Machine-learning estimates, not calculations

We ran ML-HSE06 hybrid DFT on In on Ti's site next to Mo on Sr's site in tetragonal SrTiO3 [I4/mcm] and found that its Eb ((In_{Ti}–Mo_{Sr})³⁺ from In_{Ti}⁻ + Mo_{Sr}⁴⁺, energy released on pairing) is 0.24 eV. When the Li_{Al}–Naᵢ pair in α-Al₂O₃ is calculated with ML-HSE06 hybrid DFT, the Eb ((Li_{Al}–Naᵢ)⁰ from Li_{Al}⁻ + Naᵢ⁺, energy released on pairing) is 1.11 eV. We ran ML-estimated HSE06 hybrid DFT on the F_{As}–Mo_{Ga} pair in zinc-blende GaAs and found that its Eb ((F_{As}–Mo_{Ga})³⁺ from F_{As}²⁺ + Mo_{Ga}⁺, energy released on pairing) is 0.08 eV. When Al on B's site next to Li on B's site in h-BN [P63/mmc] is calculated with ML-HSE06 hybrid DFT, the Eb ((Al_{B}–Li_{B})⁰ from Al_{B}⁰ + Li_{B}⁰, energy released on pairing) is 1.2 eV. We ran surrogate HSE06 hybrid DFT on Si on C's site next to Sn on C's site in C [Fd-3m] and found that its Eb (Fermi level in the middle of the gap, energy released on pairing) is -3.18 eV. We ran ML-estimated HSE06 hybrid DFT on the S_{As}–Sc_{Ga} pair in CuAu-type InGaAs₂ (compositionally ordered alloy) and found that its Eb ((S_{As}–Sc_{Ga})⁺ from S_{As}⁺ + Sc_{Ga}⁰, energy released on pairing) is 0.24 eV. We ran ML-estimated HSE06 hybrid DFT on the Ga_{In}–Na_{In} pair in bixbyite In₂O₃ and found that its Eb (Fermi level at the host's own trapped hole's level, energy released on pairing) is 0.45 eV. We ran estimated HSE06 hybrid DFT on the P_{O}–Ta_{Hf} pair in monoclinic HfZrO₄ [Pc] (compositionally ordered alloy) and found that its Eb ((P_{O}–Ta_{Hf})⁰ from P_{O}⁻ + Ta_{Hf}⁺, energy released on pairing) is 0.69 eV.